Approximate values: calculated results with some random noise added.

In approximate DFT (r2SCAN), the Em along [0 0 1] associated with diffusion of interstitial Na in α-quartz SiO2 (charge state +1) is about 0.37 eV.
The predicted migration barrier for 3D diffusion for vacancy-mediated Co diffusion on the Ag sublattice in Ag, using approximate DFT (r2SCAN), is about 1.13 eV.
If you need the Em along [1 0 0] for diffusion of interstitial C in ordered ferroelectric Hf0.5Zr0.5O2 (charge state -2), approximate DFT (r2SCAN) gives about 1.6 eV.
With approximate DFT (r2SCAN), the migration barrier in the (0 0 1) plane for diffusion of interstitial Ga in wurtzite BeO (charge state +3) is about 2.20 eV.
The table lists the approximate hybrid DFT (HSE06) migration barrier in the (0 0 1) plane for diffusion of interstitial Zr in rhombohedral YOF (charge state +4) (remark: In r2SCAN the search met a form with two or more host atoms on other elements' sites, 3.4 eV under the path's top; The lowest form's or the saddle's largest moves, in the smaller cell and then in HSE06, add up to over 0.8 Å, so HSE06's value is less sure) as about 3.62 eV.
Checked the approximate hybrid DFT (HSE06) Em along [0 0 1] for diffusion of interstitial Au in zircon-type ZrSiO4 (charge state -1) and got 0.3 eV.
For diffusion of interstitial Pd in ZnO (charge state 0), we find the approximate DFT (r2SCAN) migration barrier for 3D diffusion to be about 1.3 eV.
According to approximate hybrid DFT (HSE06), the migration barrier for 3D diffusion for diffusion of interstitial O in zinc-blende BAs (charge state 0) equals 2.38 eV.
Approximate hybrid DFT (HSE06) | F migration by the interstitial mechanism in Si2N2O (Cmc21, orthorhombic, charge -1) | Em along [0 0 1] | 1.1 eV
For diffusion of interstitial Ar in monoclinic HfO2 (charge state 0), the migration barrier in the (1 0 0) plane at the approximate hybrid DFT (HSE06) level of theory is about 2.40 eV.
Approximate DFT (r2SCAN) predicts the migration barrier for 3D diffusion for vacancy-mediated As diffusion on the N sublattice in rock-salt ZrN to be about 3.63 eV.
What does approximate hybrid DFT (HSE06) give for the migration barrier for 3D diffusion of diffusion of interstitial Pt in rhombohedral LaAlO3 (charge state +2)? about 4.1 eV.
Checked the approximate hybrid DFT (HSE06) migration barrier for 3D diffusion for W migration by the interstitial mechanism in BAs (F-43m, zinc-blende, charge 0) (remark: In r2SCAN the search met a form with two or more host atoms on other elements' sites, 2.8 eV under the path's top) and got 3.70 eV.
What does approximate DFT (r2SCAN) give for the migration barrier for 3D diffusion of vacancy-mediated In diffusion on the Mg sublattice in MgO (charge state -1)? 2.86 eV.
When vacancy-mediated As diffusion on the P sublattice in GaP (charge state +1) is treated with approximate DFT (r2SCAN), the migration barrier for 3D diffusion is about 3.2 eV.
When diffusion of interstitial H in β-Si3N4 (charge state -1) is treated with approximate DFT (r2SCAN), the Em along [0 0 1] is 0.48 eV.
Approximate hybrid DFT (HSE06) predicts the Em along [0 0 1] for diffusion of interstitial W in zircon-type ZrSiO4 (charge state +2, unpaired electrons: 2) (remark: If the spin changes on the way, to 0 unpaired electrons, the barrier in r2SCAN could be as low as 0.99 eV; If the spin changes on the way, to 0 unpaired electrons, the barrier in HSE06 could be as low as 1.05 eV) to be 1.10 eV.
When P migration by the vacancy mechanism in SiC (P63mc, 4H, on Si's site, paired with a vacancy of Si, charge -2, unpaired electrons: 1) is treated with approximate hybrid DFT (HSE06), the migration barrier in the (0 0 1) plane is 3.39 eV.
